crystal  method  remark  formation energy [eV/atom]
amorphous B53C47 at 1.864 g/cm³  ML-r²SCAN+rVV10  a learned potential made the glass  0.43
amorphous Zr52Al19Si19Hf10 oxynitride with 32% N  ML-r²SCAN+rVV10  a learned potential made the glass  -2.78
amorphous Zr78Mg14Fe5P3  ML-DFT-r2SCAN  a learned potential made the glass  0.04
amorphous Sn-W-Al-O (cation ratio Sn:W:Al = 41:30:29)  ML-r²SCAN+rVV10  a learned potential made the glass  -2.25
amorphous Si-Hf-Ba-O (cation ratio Si:Hf:Ba = 92:5:3)  ML-r²SCAN+rVV10  a learned potential made the glass  -3.02
amorphous Ge-Se-Te-Ta (30 at.% Se, 19 at.% Te and 14 at.% Ta, balance Ge)  ML-r²SCAN+rVV10  a learned potential made the glass  -0.21
amorphous Zr21.6Bi19.9O29.2N29.2  ML-r²SCAN+rVV10  a learned potential made the glass  -1.83
amorphous Si-Al-Mg-O (cation ratio Si:Al:Mg = 43:35:22)  ML-r²SCAN+rVV10  a learned potential made the glass  -3.05
amorphous Mg21.4Hf20.5O49.4N8.7  ML-r²SCAN+rVV10  a learned potential made the glass  -3.05
amorphous SiB0.264C0.189N0.434 (ρ = 2.285 g/cm³)  ML-r²SCAN+rVV10  a learned potential made the glass  -0.17
amorphous Zr-Ta-Si-Hf-O (cation ratio Zr:Ta:Si:Hf = 36:25:24:15)  ML-r²SCAN+rVV10  a learned potential made the glass  -3.30
amorphous Fe-B-Si (22 at.% B and 4 at.% Si, balance Fe)  ML-DFT-r2SCAN  a learned potential made the glass  -0.01
amorphous Ge25Se61Te14  ML-r²SCAN+rVV10  a learned potential made the glass  -0.13
amorphous H-Co (43 at.% Co, balance H, ρ = 1.715 g/cm³)  ML-r²SCAN+rVV10  a learned potential made the glass  0.15
amorphous Se-Si (7 at.% Si, balance Se)  ML-r²SCAN+rVV10  a learned potential made the glass  -0.01
amorphous Si60Ca23Pd17 oxynitride with 47% N  ML-r²SCAN+rVV10  a learned potential made the glass  -1.98
amorphous Si-Nb-Y-O (cation ratio Si:Nb:Y = 55:38:7)  ML-r²SCAN+rVV10  a learned potential made the glass  -2.96
amorphous In-Zn-Si-O (cation ratio In:Zn:Si = 47:27:26)  ML-r²SCAN+rVV10  a learned potential made the glass  -2.09
amorphous Ta81Ti10Hf9 oxide  ML-r²SCAN+rVV10  a learned potential made the glass  -3.11
amorphous Ga-Se-Te-S (23 at.% Se, 19 at.% Te and 8 at.% S, balance Ga)  ML-r²SCAN+rVV10  a learned potential made the glass  -0.44
amorphous Sb76Hf24 oxide  ML-r²SCAN+rVV10  a learned potential made the glass  -1.95
amorphous B-H-Ta (17 at.% H and 6 at.% Ta, balance B, ρ = 2.274 g/cm³)  ML-r²SCAN+rVV10  a learned potential made the glass  0.10
amorphous Sr46Fe41B13 oxide  ML-r²SCAN+rVV10  a learned potential made the glass  -2.67
amorphous Ge-Se-As (33 at.% Se and 18 at.% As, balance Ge)  ML-r²SCAN+rVV10  a learned potential made the glass  -0.02
amorphous Hf-Si-Nb-O (cation ratio Hf:Si:Nb = 62:33:5)  ML-r²SCAN+rVV10  a learned potential made the glass  -3.39
amorphous Zn-Ga-Al-O (cation ratio Zn:Ga:Al = 54:24:22)  ML-r²SCAN+rVV10  a learned potential made the glass  -2.07
amorphous Ti80Co20 oxide  ML-r²SCAN+rVV10  a learned potential made the glass  -3.05
amorphous Ta69Si28Te3 oxide  ML-r²SCAN+rVV10  a learned potential made the glass  -2.95
amorphous Zr15.9Y12.3Al11.5O45.1N15  ML-r²SCAN+rVV10  a learned potential made the glass  -3.07
amorphous Al-C (22 at.% C, balance Al, ρ = 2.156 g/cm³)  ML-r²SCAN+rVV10  a learned potential made the glass  0.20
amorphous Mo-Si-P (36 at.% Si and 8 at.% P, balance Mo)  ML-DFT-r2SCAN  a learned potential made the glass  -0.16
amorphous Si-P-Mg-O (cation ratio Si:P:Mg = 60:29:11)  ML-r²SCAN+rVV10  a learned potential made the glass  -2.77